Machine-learning estimates, not calculations

At the ML-estimated HSE06 hybrid DFT level, migration of the Ti interstitial in diamond-cubic Si (q=+2) shows a migration barrier of 1.63 eV.
At the ML-r2SCAN meta-GGA level, Te migration by the vacancy mechanism in ZrO2 (P42/nmc) (tetragonal, on O's site, paired with a vacancy of O, charge 0) shows a migration barrier of 3.06 eV.
At the ML-estimated HSE06 hybrid DFT level, migration of the O interstitial in zinc-blende GaSb (q=-2) shows a migration barrier of 1.58 eV.
At the estimated HSE06 hybrid DFT level, migration of the C interstitial in rock-salt MgO (q=+2) shows a migration barrier of 2.34 eV.
According to ML-predicted r2SCAN meta-GGA, Cd migration by the vacancy mechanism in GaP (F-43m) (zinc-blende, on Ga's site, paired with a vacancy of Ga, charge -4) has a migration barrier of 2.13 eV.
At the estimated r2SCAN meta-GGA level, migration of the Pd interstitial in rutile GeO2 (q=0) shows a migration barrier of 0.37 eV.
According to ML-predicted r2SCAN meta-GGA, C migration by the interstitial mechanism in Si3N4 (P63/m) (β-phase, charge -2) has a migration barrier of 1.06 eV.
According to ML-estimated r2SCAN meta-GGA, migration of the Zr interstitial in rhombohedral YOF (q=+4) has a migration barrier of 2.14 eV.
At the surrogate r2SCAN meta-GGA level, migration of the Mo interstitial in orthorhombic Si2N2O (q=+3) shows a migration barrier of 0.95 eV.
At the ML-predicted HSE06 hybrid DFT level, N migration by the vacancy mechanism in ZnO (P63mc) (wurtzite, on O's site, paired with a vacancy of O, charge -1) shows a migration barrier of 2.83 eV.
At the ML-predicted HSE06 hybrid DFT level, migration of the Ag interstitial in corundum Al2O3 (q=0) shows a migration barrier of 1.3 eV.
According to estimated r2SCAN meta-GGA, migration of the O interstitial in diamond-cubic C (q=0) has a migration barrier of 3.34 eV.
According to ML-estimated HSE06 hybrid DFT, migration of the H interstitial in α-quartz SiO2 (q=+1) has a migration barrier of 0.47 eV.
At the estimated HSE06 hybrid DFT level, migration of the Br interstitial in zinc-blende AlAs (q=+1) shows a migration barrier of 1.35 eV.
At the ML-r2SCAN meta-GGA level, vacancy-assisted diffusion of substitutional La on Zn sites in zinc-blende ZnS (q=-1) shows a migration barrier of 1.88 eV.
At the ML-estimated HSE06 hybrid DFT level, vacancy-assisted diffusion of substitutional Li on Ga sites in β-Ga2O3 (q=-5) shows a migration barrier of 1.61 eV.
According to ML-estimated r2SCAN meta-GGA, vacancy-assisted diffusion of substitutional Na on Si sites in fluorite-type CoSi2 has a migration barrier of 2.19 eV.
According to ML-r2SCAN meta-GGA, migration of the Nb interstitial in hexagonal BN (q=+2) has a migration barrier of 0.54 eV.
At the ML-predicted r2SCAN meta-GGA level, vacancy-assisted diffusion of substitutional Sn on Si sites in 3C-SiC (q=0) shows a migration barrier of 5.57 eV.
According to ML-predicted r2SCAN meta-GGA, migration of the N interstitial in zircon-type HfSiO4 (q=-1) has a migration barrier of 1.27 eV.
According to ML-r2SCAN meta-GGA, vacancy-assisted diffusion of substitutional S on O sites in rhombohedral LiTaO3 (q=0) has a migration barrier of 3.46 eV.
At the ML-estimated HSE06 hybrid DFT level, vacancy-assisted diffusion of substitutional Mn on Al sites in wurtzite AlN (q=-4) shows a migration barrier of 2.37 eV.
At the ML-estimated HSE06 hybrid DFT level, migration of the Co interstitial in rutile TiO2 (q=+2) shows a migration barrier of 1.15 eV.
According to ML-predicted r2SCAN meta-GGA, vacancy-assisted diffusion of substitutional O on Ta sites in WC-type TaN has a migration barrier of 4.06 eV.
At the ML-estimated HSE06 hybrid DFT level, P migration by the interstitial mechanism in Cu2O (Pn-3m) (cuprite, charge -1) shows a migration barrier of 0.68 eV.
At the ML-estimated HSE06 hybrid DFT level, migration of the Ru interstitial in monoclinic HfO2 (q=+2) shows a migration barrier of 3.86 eV.
According to surrogate r2SCAN meta-GGA, migration of the Hf interstitial in zinc-blende ZnSe (q=+1) has a migration barrier of 1.48 eV.
According to estimated HSE06 hybrid DFT, Hf migration by the vacancy mechanism in BAs (F-43m) (zinc-blende, on B's site, paired with a vacancy of B, charge 0) has a migration barrier of 4.23 eV.
According to ML-r2SCAN meta-GGA, P migration by the interstitial mechanism in HfZrO4 (Pc) (ordered ferroelectric, charge +3) has a migration barrier of 1.55 eV.
According to ML-predicted r2SCAN meta-GGA, migration of the Ga interstitial in garnet Y3Al5O12 (q=+3) has a migration barrier of 0.87 eV.
At the ML-predicted r2SCAN meta-GGA level, Mn migration by the interstitial mechanism in Ge (Fd-3m) (diamond-cubic, charge +1) shows a migration barrier of 0.31 eV.
According to surrogate r2SCAN meta-GGA, vacancy-assisted diffusion of substitutional B on Ca sites in fluorite-type CaF2 (q=-1) has a migration barrier of 1.5 eV.